Surrogate-model predictions

Crystal, Functional, Work of interfacial separation [J m-2]
Ta (100) [Im-3m] deposited on LaCd (110) [Pm-3m], ML-estimated r2SCAN+rVV10, 2.75